| Formula | Method | Remark | Barrier height for electrons going from the first layer to the second layer [eV] |
|---|---|---|---|
| Zn0.4375Cd0.5625Se/Al0.625Ga0.375As0.5Sb0.5 on InP(001) | ML-HSE06 with spin–orbit coupling | this method failed a lab check | 0.95 |
| Si0.78125Ge0.15625Sn0.0625/Si heterojunction (substrate: Si0.25Ge0.75(001)) | ML-HSE06 with spin–orbit coupling | this method failed a lab check | -0.27 |